Crystal	Symmetry	System	Theory	Result
LaAgTeO	P21/c	-	ML-r²SCAN	direction-averaged phonon thermal conductivity of the isotopically pure crystal at 300 K from the Boltzmann transport equation with r2SCAN 1.20 W/(m K)
La$_2$SiO$_3$S$_2$	P2$_1$/c, #14	at 300 K	ML-r²SCAN	κ$_L$ (isotopically pure) 2.08 W/(m K)
Ba3Na2LiB3O9	P213	-	ML-r²SCAN	direction-averaged phonon thermal conductivity of the isotopically pure crystal at 300 K from the Boltzmann transport equation with r2SCAN 1.05 W/(m K)
Ho$_3$Al$_5$O$_{12}$	P2$_1$/m, #11	temperature: 300	ML-r²SCAN	direction-averaged phonon thermal conductivity of the isotopically pure crystal at 300 K from the Boltzmann transport equation with r2SCAN 9.5 W/(m K)
Tb$_2$Hf$_2$O$_5$Se$_2$	C2/c, #15	at 300 K	ML-r²SCAN	κ$_L$ (isotopically pure) 6.0 W/(m K)
Ca$_2$Al$_2$GeO$_7$	P2$_1$, #4	at 300 K	ML-r²SCAN	κ$_L$ (isotopically pure) 1.91 W/(m K)
CaBeSe$_2$	P3m1, #156	at 300 K	ML-r²SCAN	κ$_L$ (isotopically pure) 7.1 W/(m K)
Ag2HgSnS4	I-42m	-	ML-r2SCAN+rVV10	direction-averaged phonon thermal conductivity of the isotopically pure crystal at 300 K from the Boltzmann transport equation with r2SCAN 0.41 W/(m K)
Zn2GeS4	I-4	temperature: 300	ML-r2SCAN+rVV10	direction-averaged phonon thermal conductivity of the isotopically pure crystal at 300 K from the Boltzmann transport equation with r2SCAN 12.4 W/(m K)
ZnCd$_3$B$_{16}$Sb$_{16}$S$_4$	C2, #5	-	ML-r²SCAN	direction-averaged phonon thermal conductivity of the isotopically pure crystal at 300 K from the Boltzmann transport equation with r2SCAN 11.2 W/(m K)
Ba3Si2B6O16	P-1	at 300 K	ML-r²SCAN	κ$_L$ (isotopically pure) 3.5 W/(m K)
EuB$_2$O$_4$	Pbcn, #60	at 300 K	ML-r²SCAN	κ$_L$ (isotopically pure) 4.4 W/(m K)